Surrogate-model predictions

formula, theory, remark, W_sep [J/m²]
tungsten(110)/B-terminated magnesium diboride (0001) (aluminium diboride type) stack, surrogate r2SCAN+rVV10, "this method has passed no lab check, and failed one on pairs that react", 6.46
film of orthorhombic magnesium germanium nitride (010) on orthorhombic zinc germanium nitride (010), surrogate r2SCAN+rVV10, -, 4.33
film of antifluorite diiridium phosphide (100) on cubic K2Pt(110), surrogate r2SCAN+rVV10, this method failed a lab check: work of separation, 1.67
film of tetragonal magnesium silicon arsenide (101) on cubic cesium fluoride (100), surrogate r2SCAN+rVV10, -, 0.48
gallium(010)/Ta-terminated tantalum nitride (0001) (tungsten carbide structure) stack, surrogate r2SCAN+rVV10, "this method has passed no lab check, and failed one on pairs that react", 4.02
film of orthorhombic Sr3As4(010) on orthorhombic strontium carbonate (001), surrogate r2SCAN+rVV10, -, 0.55
film of hexagonal titanium(0001) on defect chalcopyrite zinc indium selenide (001), surrogate r2SCAN+rVV10, this method failed a lab check: work of separation, 2.94
Sc(0001) on MgWO4(010) (wolframite structure), surrogate r2SCAN+rVV10, this method failed a lab check: a work of adhesion's change between two substrates, 2.79
P-3m1 Ti2O(0001) on Pbca ZnSb(010), surrogate r2SCAN+rVV10, this method failed a lab check: work of separation, 2.55
film of cubic dititanium carbide (110) on cubic lanthanum(110), surrogate r2SCAN+rVV10, -, 3.07
film of hexagonal ruthenium(0001) on orthorhombic barium zinc oxysulfide (011), surrogate r2SCAN+rVV10, this method failed a lab check: work of separation, 1.42
film of orthorhombic potassium cuprate(III) (110) on orthorhombic thallium fluoride (001), surrogate r2SCAN+rVV10, -, 0.42